{"compound": "LuSb2O4Cl", "space_group": "P4/mmm", "method": "ML-r2SCAN shifted to the HSE06 gap", "limiting efficiency of a 0.5-micrometre-thick solar cell based on the direct absorption spectrum [%]": 6.6}
{"compound": "Rb2ThI2Cl4", "space_group": "I4/mmm, #139", "method": "ML-r2SCAN shifted to the HSE06 gap with spin–orbit coupling", "limiting efficiency of a 0.5-micrometre-thick solar cell based on the direct absorption spectrum [%]": 0.0}